# A fitted model's guesses for known or invented materials (not calculations)

We ran an ML model of a dielectric-dependent hybrid + spin-orbit coupling on PbZr0.75Sn0.25O3/LaAl0.5Bi0.5O3 on GdScO3(001) (remark: this method failed a lab check) and found that its valence-band edge of the first layer above that of the second layer is 0.39 eV.
When the (100) surface of ZrMoGa (Amm2) is calculated with ML-r²SCAN, the surface formation energy is 1.95 J m-2.